Neural-network predictions for possibly hypothetical materials

We ran ML-DFT-HSE06 on orthorhombic Be3 Cr2 O8 [C222_1, No. 20] and found that its high-frequency dielectric constant ε_∞ is 4.37. We ran ML-DFT-r2SCAN on rhombohedral Ir1 Li6 O6 Rb1 [R-3m, No. 166] and found that its high-frequency dielectric constant ε_∞ is 4.55. We ran ML-DFT-HSE06 on monoclinic Al2 O4 Sr1 [P2_1/c, No. 14] and found that its high-frequency dielectric constant ε_∞ is 2.72. When trigonal Cd1 In1 La1 O6 [P-31c, No. 163] is calculated with ML-DFT-HSE06, the high-frequency dielectric constant ε_∞ is 3.90.